Estimates, from a fitted model

# ML-estimated forbidden gap [eV]; ML-estimated static dielectric constant
Na1.8Ge4.92Mo1.08Se6: 1.4 17.4
Cu0.2Cs0.8AsSe2: 1.4 12.5
Gd4Tb2Te3O6: 2.3 20.5
In0.45Sb1.55Te3: 0.32 133
Tb0.98C0.02V2BiO8: 2.6 23.0
BBi: 0.75 14.1
IK9Li4O27S6: 5.6 6.6
CdLaO6P3: 4.4 10.1
TaTe4Tl3: 1.2 20.2
SrYTe2F: 2.0 14.8
LuO3Zn: 3.8 13.6
RbMn0.8Zn0.2F3: 6.6 7.7
Al0.95Ga0.05As0.43P0.57: 2.2 10.2
Bi1.14As0.86Te3: 0.24 174
C0.97Si0.03: 4.8 6.0
MoO7SZn2 (P21): 4.4 7.9